ML-r2SCAN gives CuInN2 (R-3m) (remark: without LO-TO splitting) an ω_max(Γ) of 884 cm^-1.
ML-r2SCAN+rVV10 predicts that the divanadium carbide (111) (ζ-Fe2N type)–copper (111) interface (remark: this method failed a lab check) has a separation work of 3.14 J/m2.
ML-PBEsol predicts that Ti4InAsN2 (R3) has a B_0 of 166 GPa.
ML-r2SCAN gives Zr3Sn4N2(201) (C2) a work function of 4.05 eV.
ML-r2SCAN predicts that MgGa2SiNi3Rh7 (Cmmm) has an intrinsic resistivity at 300 K of 12.0 μΩ-cm.
ML-r2SCAN predicts that WMoNi14 (P4/mmm) has an estimated electronic band gap of 0.00 eV.
ML-r2SCAN predicts that SrZn2 (Imma) has a B_0 of 39.1 GPa.
ML-r2SCAN+rVV10 predicts that amorphous Y2O3-B2O3-Nb2O5-SrO (21.9 mol% B2O3, 13.3 mol% Nb2O5 and 9.5 mol% SrO, balance Y2O3) (remark: a learned potential made the glass) has an energy of formation ΔE_f of -3.44 eV atom⁻¹.
ML-r2SCAN+rVV10 gives amorphous Ge58Te42 (remark: a learned potential made the glass) a Young's modulus E of 36.4 GPa.
ML-HSE06 gives Li2Se2O7 (C2/c) an electronic part of the relative permittivity (ε_el) of 2.54.
ML-HSE06 gives Na2SrP2O7(110) (C2/c) (from the bulk band edges) an E_vac − E_VBM of 7.44 eV.
ML-r2SCAN+U gives LiLa3Zr2P6O21 (P21) an average linear thermal expansion coefficient at 300 K of 7.2 ppm/°C.
ML-r2SCAN+rVV10 predicts that amorphous silicon calcium yttrium oxynitride (Ca/(Si+Ca+Y) = 0.12, Y/(Si+Ca+Y) = 0.1, N/(N+O) = 0.59) (remark: a learned potential made the glass) has a density of 3.13 g/cc.
ML-r2SCAN+rVV10 with HSE06 band edges predicts that cubic SiGe (110) covered by hexagonal tantalum disilicide (10-10) (remark: this method failed a lab check) has an n-SBH of 0.86 eV.
ML-r2SCAN+rVV10 gives the cubic tantalum (100)/tetragonal copper gallium diselenide (101) interface (remark: this method failed a lab check) an ideal work of separation (W_sep) of 2.88 J/m2.
ML-r2SCAN gives Y2CoGe4 (Amm2) an estimated electronic band gap of 0.00 eV.
ML-r2SCAN+rVV10 gives Pm-3m LaZn(110) on C2/m TaSb2(10-1) (remark: this method failed a lab check) an ideal work of separation (W_sep) of 1.87 J/m2.
ML-PBEsol gives ScNbC2 (R-3m) a B_0 of 240 GPa.
ML-r2SCAN+rVV10 gives amorphous In0.96Ta0.04O1.54 (remark: a learned potential made the glass) a Young's modulus E of 108 GPa.
ML-r2SCAN gives Sc2VRh (P4/mmm) an estimated electronic band gap of 0.00 eV.
ML-r2SCAN predicts that RhPd3Sn2 (Pmc21) has a plasma energy of 3.22 eV.
ML-r2SCAN predicts that nickel containing dissolved carbon at 500 kelvin has a free energy of solute segregation to grain boundaries of -0.82 eV.
ML-r2SCAN gives the (111) surface of Ru3Ge7 (Im-3m) a ΔE_H2O* (r2SCAN) of -0.58 eV.
ML-r2SCAN+rVV10 predicts that amorphous silicon zirconium hafnium germanium oxynitride (Zr/(Si+Zr+Hf+Ge) = 0.29, Hf/(Si+Zr+Hf+Ge) = 0.23, Ge/(Si+Zr+Hf+Ge) = 0.12, N/(N+O) = 0.07) (remark: a learned potential made the glass) has an energy of formation ΔE_f of -3.02 eV atom⁻¹.
ML-r2SCAN+rVV10 predicts that Al4Cu5Te14Au5 (C2) has an estimated electronic band gap of 0.00 eV.
ML-r2SCAN gives Sc2ZrRh3 (Cmmm) an estimated electronic band gap of 0.00 eV.
ML-r2SCAN predicts that the barium–germanium anti-site defect pair in BaGeTe3 (Pnma) (charge: 0) has an energy cost of swapping two nearby atoms of 2.65 eV.
ML-HSE06 predicts that AgSrAsO4 (Pnma) has an electronic part of the relative permittivity (ε_el) of 3.12.
ML-r2SCAN predicts that Na2HgBr4 (P-421m) has a formation enthalpy of -1.22 eV atom⁻¹.
ML-r2SCAN gives Al3V4CoSn2Mo6 (P-3m1) a formation enthalpy of -0.15 eV atom⁻¹.
ML-r2SCAN with hybrid band edges predicts that amorphous Si0.8Tm0.2O1.9 on Ge (remark: a learned potential made the glass; this method failed a lab check; 4f levels left out) has a ΔE_c (insulator relative to the semiconductor) of 4.03 eV.
ML-r2SCAN predicts that amorphous silicon barium tantalum oxynitride (Ba/(Si+Ba+Ta) = 0.1, Ta/(Si+Ba+Ta) = 0.02, N/(N+O) = 0.18) (remark: a learned potential made the glass) has an estimated bandgap with tail states of 3.35 eV.